Properties predicted by machine learning for real and hypothetical materials (not calculations)

We ran ML-DFT (r2SCAN) on the (231) surface of Cs2MgZnAs2 (space group Ibam) and found that its ionization potential is 2.54 eV. We ran ML-DFT (r2SCAN) on NbH₂ in contact with AlGaN₂(10-10) and found that its areal energy density of the interface is 1.24 J/m^2. We ran ML-DFT (r2SCAN) on Ti3NiAl3Ga2 (space group P-62m) and found that its bulk modulus B is 130 GPa. We ran ML-r²SCAN+rVV10 with HSE06 band edges on InNbO₄(11-1) [P2/c] with a MgWO₄(11-1) [P2/c] overlayer and found that its barrier height for holes going from MgWO₄ to InNbO₄ is -0.18 eV. We ran ML-DFT (r2SCAN) on the TiTaCa₂(02-21) surface (space group No. 166) and found that its vacuum work function is 2.86 eV. When SnGe9 (space group I-4m2) is calculated with ML-DFT (r2SCAN), the electronic dielectric constant is 17.8. When the Sr₂CuFeO₃S(001) surface (space group No. 129) is calculated with ML-DFT (r2SCAN), the surface energy per unit area is 0.81 J/m^2. When the (110) surface of Y6GaNi12Ag3 (space group Im-3m) is calculated with ML-DFT (r2SCAN), the vacuum work function is 3.48 eV. When S on F's site in LiAsF6 (space group R-3) is calculated with ML-r²SCAN with HSE06 band edges (remark: further charges may be stable), the (0/-1) level relative to the valence band maximum is 6.14 eV. We ran ML-r²SCAN+rVV10 with HSE06 band edges on MgMoN₂(10-12) [P6₃/mmc] with a NaHoS₂(0001) [R-3m] overlayer (remark: 4f levels left out) and found that its barrier height for holes going from NaHoS₂ to MgMoN₂ is -1.06 eV. We ran ML-DFT (r2SCAN) on amorphous Sb91Al6Mg3 oxynitride with 21% N (remark: a learned potential made the glass) and found that its predicted E_g including tail states is 2.14 eV. We ran ML-r²SCAN+rVV10 on a dilute Sb solute in C (space group P63/mmc) and found that its dissolution energy from the elemental solute is 7.29 eV. We ran ML-r²SCAN+rVV10 with HSE06 band edges on Fm-3m Ir(111) on P212121 BaSiO3(001) (remark: this method failed a lab check) and found that its n-type Schottky barrier height is 2.94 eV. We ran ML-r²SCAN+rVV10 on monolayer PtTe2 on ZrTe2 and found that its unrelaxed work of adhesion is 0.26 J/m^2. When amorphous Ga37Ge31W22Sn10 oxide is calculated with ML-DFT (r2SCAN) (remark: a learned potential made the glass), the ε(0) is 8.8. We ran ML-hybrid DFT (HSE06) on InBSeS₂ (space group No. 169) and found that its predicted band gap is 2.88 eV. When Hf₃C₂ (space group No. 166) is calculated with ML-DFT (r2SCAN), the predicted band gap is 0.00 eV. When amorphous SiO2/HfO2 with an oxide layer of 50% Sc and 50% P is calculated with ML-DFT (r2SCAN) (remark: a learned potential made the glass; this method failed a lab check; the HfO2 is largely crystalline), the shift in threshold voltage is -0.272 V. When Nd2ReFe4Cu2Ge6 (space group P1) is calculated with ML-DFT (r2SCAN) (remark: 4f levels left out), the predicted band gap is 0.00 eV. We ran ML-DFT (r2SCAN) on LaRuNi₂ (space group No. 11) and found that its free-carrier plasma frequency is 2.71 eV. We ran ML-r²SCAN+rVV10 on SrO(100) [Fm-3m] with a Gd₂BiO₂(001) [I4/mmm] overlayer, lattice match 2 (remark: this method failed a lab check) and found that its work of separation is 0.83 J/m^2. We ran ML-HSE06 + spin-orbit coupling on In0.1875Ga0.8125As0.6875Sb0.3125/In0.25Ga0.75As on In0.6875Al0.3125As(001) (remark: this method failed a lab check) and found that its barrier height for holes going from In₀.₁₈₇₅Ga₀.₈₁₂₅As₀.₆₈₇₅Sb₀.₃₁₂₅ to In₀.₂₅Ga₀.₇₅As is 0.17 eV. We ran ML-DFT (r2SCAN) on AgCr2S4 (space group P-6m2) and found that its predicted band gap is 0.00 eV. When the (101) surface of Y3POCl4 (space group I4/mcm) is calculated with ML-DFT (r2SCAN), the surface energy per unit area is 0.40 J/m^2. We ran ML-DFT (r2SCAN) on the (010) surface of Y6C3Te (space group P21/m) and found that its vacuum work function is 3.05 eV. When amorphous Ti₀.₄Al₀.₃₉Y₀.₂₁O₁.₇ is calculated with ML-r²SCAN+rVV10 (remark: a learned potential made the glass), the tensile modulus is 131 GPa. When TiN(001) deposited on TeO₂(101) is calculated with ML-r²SCAN+rVV10 (remark: this method failed a lab check), the work of separation is 1.38 J/m^2. We ran an ML model of the study of adsorption in HSE06 (starting from r²SCAN's structures) on the (101) surface of Sr7Ca2La3Ga4Pt6 (space group P4/mmm) and found that its hydrogen adsorption energy calculated with the HSE06 hybrid functional is -0.76 eV. When LaGa₉Ni₂₉Sn₇ (space group No. 124) is calculated with ML-DFT (r2SCAN), the free-carrier plasma frequency is 2.50 eV. When amorphous Al82Sc18 oxide is calculated with ML-r²SCAN+rVV10 (remark: a learned potential made the glass), the tensile modulus is 151 GPa. We ran ML-r²SCAN+rVV10 on Mg₂Ge₄Te₃Se₇ (space group No. 9) and found that its bulk modulus B is 22.8 GPa. We ran ML-r²SCAN+rVV10 on KRbSn₄GeO₉ (space group No. 1) and found that its predicted band gap is 2.47 eV.